These calculated values have been blurred a little, so none is exact.

Applied to a Σ19(116) grain boundary in Cu, second form, with O in hole 1, approximate r²SCAN gives the segregation energy normalised per defect as -0.92 eV.
System: Co migration by the vacancy mechanism in Au (Fm-3m, fcc, on Au's site, paired with a vacancy of Au); functional: approximate r²SCAN; diffusivity activation energy EA: about 0.60 eV.
For the energy on the Ga site in the fifth atomic layer of GaN relative to the main interface site of cadmium sitting on aluminum or gallium sites where the Al₀.₂₅Ga₀.₇₅N layer meets the underlying GaN(0001) (areal density 2.85 × 10¹⁴ cm⁻²), approximate r²SCAN yields 0.1 eV.
With approximate HSE, the charge-state transition level (0/1−) referenced to the VBM for a vacancy–magnesium defect pair (V_Ga–Mg_Ga) in 3C-GaP (remark: Mg_Ga–v_Ga(0) can rearrange into a lower defect; Mg_Ga–v_Ga(-1) can rearrange into a lower defect; Mg_Ga–v_Ga can rearrange into a lower defect) is 0.6 eV.
What does approximate HSE give for the complex binding energy for (As_N–P_N)•• formed from As_N• + P_N• (energy cost of separating the pair) of As on N's site next to P on N's site in wurtzite GaN (P63mc)? about 1.62 eV.
Estimated ΔSBH for electrons for B_Si at the a-Ni₀.₅₀Si₀.₅₀/Si contact (plane 3, site 1, 4 Si neighbours, sample 1) (approximate r²SCAN (VASP, relaxed)): about 0.41 eV.
For a vertical MoS₂/GaSe heterostructure of monolayers (remark: this method failed a lab check: barrier for holes), the approximate r²SCAN+rVV10 with HSE06 band edges VBO (GaSe relative to MoS₂) is -0.1 eV.
Next is NdAlO₃(101̄4) (R3̄c)/CdSe(110) (F4̄3m) (remark: 4f levels left out), where approximate r²SCAN+rVV10 with HSE06 band edges puts the CBO (NdAlO₃ relative to CdSe) at about 2.2 eV.
